Learned estimates of DFT results for known or invented materials (not first-principles results).

| Formula | Space group | Theory | Valence band maximum below the vacuum level [eV] |
|---|---|---|---|
| hexagonal Cs$_3$In$_2$Br$_9$ (11-24) | P6$_3$/mmc | ML-r²SCAN+rVV10 | 6.64 |